Machine-learning estimates, not calculations

Formula & Symmetry & Case & Theory & Remark & Result \\
\hline
α-Al2O3 & - & one As atom in place of a host O atom and substitutional Mo on the Al site side by side & estimated HSE06 & shallow levels aren't counted & transition level above valence band (+2/+1) 2.56 eV \\
monoclinic ZrO2 & P21/c & Cl_O-S_O pair & surrogate HSE06 & shallow levels aren't counted & +3/+1 charge-state transition energy above the VBM 1.91 eV \\
baddeleyite-type HfO2 & - & 1NN complex of a single Mn atom replacing Hf with a single Ca atom replacing Hf & estimated HSE06 & - & association energy for Ca_Hf(-2) + Mn_Hf(0) → Ca_Hf–Mn_Hf(-2) 0.31 eV \\
silicon & - & N_i-Ni_i complex & ML-predicted HSE06 & - & binding energy (positive if they attract) (between neutral defects) 0.76 eV \\
β-Ga2O3 & C2/m & Nb substituting for Ga next to N at a site normally held by O & estimated HSE06 & - & binding energy with the Fermi level at the conduction band's bottom 0.06 eV \\
Ge & Fd-3m & interstitial Sb atom in charge state +1, diamond-cubic & estimated HSE06 & - & energy barrier for diffusion (excluding formation) 0.9 eV \\
wurtzite GaN & P63mc & extra F atom between lattice sites in the first coordination shell of substitutional As on the N site & estimated HSE06 & shallow levels aren't counted & +2/+1 charge-state transition energy above the VBM 0.61 eV \\
β-Si3N4 & - & Zn at a site normally held by Si adjacent to one Al atom in place of a host Si atom & ML-estimated HSE06 & - & reaction energy gain for Al_Si(-1) + Zn_Si(0) → Al_Si–Zn_Si(-1) 0.36 eV \\